crystal & method & remark & unrelaxed work of separation [J/m²] \\
\hline
alumina/crystalline TaW interface, interfacial oxygen 7 nm⁻² & ML-DFT-r2SCAN & a learned potential made the glass & 1.72 \\
alumina/Hf3Cu interface, interfacial oxygen 2 nm⁻² & ML-DFT-r2SCAN & a learned potential made the glass & 3.32 \\
hafnium oxide/Al3Sn interface, interfacial oxygen 2 nm⁻² & ML-DFT-r2SCAN & a learned potential made the glass & 2.50 \\
hafnium oxide/Ir3Zr interface & ML-DFT-r2SCAN & a learned potential made the glass & 2.96 \\
Ag3W on amorphous Al2O3 & ML-DFT-r2SCAN & a learned potential made the glass & 0.64 \\
alumina/crystalline AlOs interface & ML-DFT-r2SCAN & a learned potential made the glass & 2.37 \\
Ag3Sr on amorphous SiO2 & ML-DFT-r2SCAN & a learned potential made the glass & 1.59 \\
silica/Sr3Ta interface & ML-DFT-r2SCAN & a learned potential made the glass & 3.01 \\
hafnium oxide/Ca3Y interface, interfacial oxygen 4.5 nm⁻² & ML-DFT-r2SCAN & a learned potential made the glass & 3.38 \\
Ti3Ag on amorphous HfO2 & ML-DFT-r2SCAN & a learned potential made the glass & 3.16 \\
BaY on amorphous Al2O3 & ML-DFT-r2SCAN & a learned potential made the glass & 2.60 \\
hafnium oxide/Zn3Mg interface & ML-DFT-r2SCAN & a learned potential made the glass & 1.68 \\